Surrogate-model predictions

{"compound": "cubic carbon (C)", "space_group": "Fd-3m", "system": "interstitial Ti diffusion, diamond-cubic, 1+ charge state", "method": "estimated r²SCAN", "migration barrier [eV]": 2.14}
{"compound": "c-silicon", "system": "Na–N complex (Na_i–N_Si)", "method": "ML-HSE06", "remark": "shallow levels aren't counted", "transition level below conduction band (+1/0) [eV]": 1.07}
{"compound": "BAs", "space_group": "F-43m", "system": "Mn migration by the interstitial mechanism, zinc-blende, charge +2", "method": "ML-predicted r²SCAN", "migration barrier [eV]": 1.95}
{"compound": "2H-tungsten diselenide", "system": "N–Mg complex (N_Se–Mg_W)", "method": "ML-estimated HSE06", "binding energy (positive if they attract) (Mg_W(-1) + N_Se(0) → Mg_W–N_Se(-1)) [eV]": 0.63}
{"compound": "wurtzite AlN", "space_group": "P63mc", "system": "Na on Al's site next to interstitial H", "method": "ML-estimated HSE06", "remark": "shallow levels aren't counted", "transition level above valence band (-1/-3) [eV]": 4.81}
{"compound": "alpha-quartz silica", "space_group": "P3_221", "system": "Zn–Sb complex (Zn_Si–Sb_Si)", "method": "ML-estimated HSE06", "remark": "shallow levels aren't counted", "transition level above valence band (0/-1) [eV]": 1.95}
{"compound": "cubic zinc selenide (ZnSe)", "space_group": "F-43m", "system": "interstitial W diffusion, zinc-blende, 2+ charge state", "method": "surrogate r²SCAN", "migration barrier [eV]": 1.1}
{"compound": "rhombohedral alumina (Al2O3)", "space_group": "R-3c", "system": "vacancy-mediated Li diffusion on the Al sublattice, corundum, 5- charge state", "method": "ML-r²SCAN", "migration barrier [eV]": 2.24}
{"compound": "tetragonal germanium dioxide (GeO2)", "space_group": "P4_2/mnm", "system": "interstitial Sb diffusion, rutile, 5+ charge state", "method": "ML-estimated r²SCAN", "migration barrier [eV]": 2.08}
{"compound": "4H-silicon carbide", "space_group": "P6_3mc", "system": "Si–Cl complex (Si_C–Cl_Si)", "method": "ML-predicted HSE06", "remark": "shallow levels aren't counted", "transition level above valence band (-1/-2) [eV]": 3.13}
{"compound": "hafnon (hafnium silicate)", "system": "K–Mo complex (K_i–Mo_Hf)", "method": "surrogate HSE06", "remark": "shallow levels aren't counted", "transition level below conduction band (+1/0) [eV]": 2.9}
{"compound": "ZB gallium arsenide", "system": "Sn–Lu complex (Sn_Ga–Lu_Ga)", "method": "ML-estimated HSE06", "binding energy (positive if they attract) (Lu_Ga(0) + Sn_Ga(+1) → Lu_Ga–Sn_Ga(+1)) [eV]": -0.02}
{"compound": "tetragonal zirconium silicate (ZrSiO4)", "space_group": "I4_1/amd", "system": "interstitial Te diffusion, zircon-type, neutral charge state", "method": "ML-predicted r²SCAN", "migration barrier [eV]": 0.36}
{"compound": "monoclinic hafnium oxide", "system": "N–In complex (N_i–In_Hf)", "method": "estimated HSE06", "remark": "shallow levels aren't counted", "transition level below conduction band (+3/+2) [eV]": 5.57}
{"compound": "c-indium oxide", "system": "H–Cr complex (H_i–Cr_i)", "method": "estimated HSE06", "binding energy (positive if they attract) (Fermi level at mid-gap) [eV]": -0.54}
{"compound": "h-BN", "space_group": "P63/mmc", "system": "Sc on B's site next to Ti on B's site", "method": "ML-HSE06", "remark": "shallow levels aren't counted", "transition level above valence band (0/-1) [eV]": 4.32}
{"compound": "La2O3", "space_group": "P-3m1", "system": "Pd migration by the interstitial mechanism, hexagonal, charge +2", "method": "surrogate HSE06", "migration barrier [eV]": 1.43}
{"compound": "baddeleyite (zirconia)", "system": "Cr–Al complex (Cr_i–Al_Zr)", "method": "ML-estimated HSE06", "remark": "shallow levels aren't counted", "transition level above valence band (+3/+2) [eV]": 0.34}
{"compound": "cubic aluminum arsenide (AlAs)", "space_group": "F-43m", "system": "interstitial Ar diffusion, zinc-blende, neutral charge state", "method": "surrogate HSE06", "migration barrier [eV]": 1.15}
{"compound": "monoclinic IGZO (InGaZnO4)", "space_group": "P2/m", "system": "W–Mg complex (W_Ga–Mg_Zn), alloy in an ordered configuration", "method": "ML-estimated HSE06", "binding energy (positive if they attract) (Fermi level at the valence band's top) [eV]": 0}
{"compound": "rhombohedral LaAlO3", "space_group": "R-3c", "system": "F on O's site next to Mg on La's site", "method": "estimated HSE06", "binding energy (positive if they attract) (between neutral defects) [eV]": 5.3}
{"compound": "α-tin monoxide", "system": "vacancy–S complex (V_Sn–S_O)", "method": "ML-estimated HSE06", "binding energy (positive if they attract) (between neutral defects) [eV]": 1.48}
{"compound": "cuprite (cuprous oxide)", "system": "N–La complex (N_O–La_Cu)", "method": "estimated HSE06", "binding energy (positive if they attract) (La_Cu(+2) + N_O(-1) → La_Cu–N_O(+1)) [eV]": 1.48}
{"compound": "CuAu-type In0.5Ga0.5As", "system": "O–C complex (O_As–C_As), alloy in an ordered configuration", "method": "ML-estimated HSE06", "binding energy (positive if they attract) (C_As(-1) + O_As(+1) → C_As–O_As(0)) [eV]": 0.31}